Machine-learning estimates, not calculations

At the estimated r2SCAN+rVV10 level, NiMnSb (110) on Ni3N (11-21) shows a W_sep of 3.07 J/m^2.
According to estimated r2SCAN+rVV10, GaSb (110) on hexagonal CdSe (11-20) has a W_sep of 0.38 J/m^2.